amorphous silicon yttrium aluminum oxide (Y/(Si+Y+Al) = 0.26, Al/(Si+Y+Al) = 0.21) | an ML model of a learned potential | mass density ρ_m: 3.1 g cm⁻³